| Crystal | Symmetry | Theory | ħω_p [eV] |
|---|---|---|---|
| La2CoAu2 | C2/m | ML-r²SCAN | 2.16 |
| monoclinic Zr₂Ta₄Al₃C₃ | #15 | ML-r²SCAN | 3.05 |
| hexagonal TiWC₂ | #194 | ML-r²SCAN | 1.65 |
| tetragonal Sr₂InMg₂As₄ | #139 | ML-r²SCAN+rVV10 | 2.70 |